Surrogate-model predictions for known or invented materials (not first-principles results)

C₃H₂KN₅O₅ (space group P2₁/c); ML-r²SCAN; mh*: 16.8 m_e
Zn₂OTe (space group I-42d); ML-r²SCAN; mh*: 0.67 m_e